# Properties predicted by machine learning for real and hypothetical materials (not simulated directly)

ML-r2SCAN+rVV10 and r2SCAN run on CsAlS2 (space group P-4m2, No. 115) finished: IIR of the strongest band = 931 km/mol